Surrogate-model predictions

Q: What does estimated r2SCAN give for titanium diffusing interstitially in monoclinic HfO₂ (q = +3)?
A: The migration barrier is 2.61 eV.

Task: estimate the ML-r2SCAN result for vacancy-assisted diffusion of substitutional tungsten on germanium sites in Ge (q = -2).
Answer: migration barrier 1.71 eV